Rough figures, taken from calculations and perturbed at random

We ran approximate r2SCAN meta-GGA on Au migration by the interstitial mechanism in MgO (space group Fm-3m) (rock-salt, charge -1) and found that its migration energy (Em) for three-dimensional transport is 1.24 eV.
We ran approximate HSE06 hybrid DFT on an O_{N} center in sinoite (Si2N2O) and found that its charge-state transition level (+1/-1) referenced to the VBM is 4.29 eV.
When the (H_{i} + Al_{Si}) complex in HfSiO4 (space group I4_1/amd) is calculated with approximate HSE06 hybrid DFT, the charge-state transition level (0/-2) referenced to the VBM is 4.97 eV.
We ran approximate HSE06 hybrid DFT on the (Mg_{Si} + Be_{Si}) complex in 4H-SiC (remark: at or just beyond a band edge in HSE06) and found that its charge-state transition level (+1/0) under the CBM is 3.25 eV.
We ran approximate HSE06 hybrid DFT on Zn_{i} migration in Ga2O3 (space group C2/m) (β-phase, 2+ charge state) and found that its E_mig along [0 1 0] is 0.73 eV.
When the (H_{i} + B_{Ge}) complex in α-Ge is calculated with approximate HSE06 hybrid DFT, the E_bind (positive means attraction) for neutral pair from neutral constituents is 1.67 eV.
We ran approximate HSE06 hybrid DFT on the (O_{i} + O_{i}) complex in α-quartz SiO2 and found that its charge-state transition level (-1/-2) referenced to the VBM is 4.76 eV.
When Sb_{i} migration in Y2O3 (space group Ia-3) (bixbyite, 5+ charge state) is calculated with approximate r2SCAN meta-GGA (remark: r2SCAN's barrier changed by -0.42 eV from the smaller supercell to the larger, so it may not be converged in the cell's size; In r2SCAN a form with the displaced host atom further from the guest, or the host further rearranged, lies up to 0.3 eV below the lowest compact form), the migration energy (Em) for three-dimensional transport is 1.69 eV.
When the (N_{O} + Al_{In}) complex in cubic In2O3 is calculated with approximate HSE06 hybrid DFT (remark: the host may rearrange around Al_In–N_O(+5); Al_In–N_O(+5) may not be converged; the host may rearrange around Al_In–N_O(+4)), the charge-state transition level (+5/+4) referenced to the VBM is 0.09 eV.
We ran approximate HSE06 hybrid DFT on the (V_{O} + N_{O}) complex in hexagonal La2O3 (space group P-3m1) (remark: a level of N_O–v_O may be missing) and found that its E_bind (positive means attraction) for Fermi level at the conduction band minimum is -0.12 eV.
We ran approximate HSE06 hybrid DFT on the (Mg_{Zr} + Al_{Zr}) complex in monoclinic ZrO2 (space group P2_1/c) (remark: the host may rearrange around Al_Zr–Mg_Zr(-1)) and found that its charge-state transition level (-1/-3) referenced to the VBM is 2.04 eV.
We ran approximate HSE06 hybrid DFT on the (Si_{C} + Si_{C}) complex in C (space group Fd-3m) and found that its charge-state transition level (+1/0) under the CBM is 5.25 eV.